Machine-learning estimates for possibly hypothetical materials (not calculations):

- Rb2LiAsS4 in C2/m: ML-r2SCAN+rVV10 effective mass of electrons 0.95 m₀
- ScO2 in Pnnm: ML-r2SCAN+D4 modulus of rigidity (G) 74 GPa